A fitted model's guesses for real and hypothetical materials (not first-principles results).

Ag₂La(101̄0) surface (P6/mmm) by ML-BEEF-vdW, on RPBE's structures => ΔE_CO* (BEEF-vdW) -1.31 eV
Mn₂Rh₃(011̄1) surface (P3̄m1) by an ML model of the study of adsorption in HSE06+D4 (starting from r²SCAN's structures) => energy of adsorption of OH from the D4-corrected HSE06 hybrid functional -0.67 eV